Surrogate-model predictions

ML-estimated HSE06 predicts that the Nb_Hf substitutional defect paired with a single K interstitial at nearest-neighbour distance in monoclinic HfO2 (P21/c) (remark: shallow levels aren't counted) has a transition level above valence band (+2/+1) of 3.5 eV.
ML-r2SCAN gives C_O bound to a nearest-neighbour O vacancy [+2] in Al2O3 (R-3c) (corundum) a migration enthalpy of 2.69 eV.
ML-estimated HSE06 predicts that Sb substituting for C adjacent to Ag occupying one C site in 4H-SiC has an energy gain upon Ag_C(0) + Sb_C(+1) → Ag_C–Sb_C(+1) of 0.63 eV.
ML-predicted HSE06 predicts that the first-neighbour pair formed by one Ta atom in place of a host Ga atom and a single Sb atom replacing Ga in wurtzite GaN (remark: shallow levels aren't counted) has a +4/+3 level relative to the VBM of 1.62 eV.